Values estimated by a neural network for possibly hypothetical materials (not calculations)

* orthorhombic NdCrS3 [No. 62], temperature: 300 K: ML-DFT (r2SCAN) polycrystalline lattice thermal conductivity (100 nm grain size) 3.31 W/mK